Values estimated by a neural network for known or invented materials (not simulated directly)

| compound | symmetry | method | phonon contribution to the Helmholtz free energy (T = 298 K) [meV atom⁻¹] |
|---|---|---|---|
| rhombohedral Be$_{2}$CaTeO$_{6}$ | #146 | ML-DFT-r2SCAN | 70 |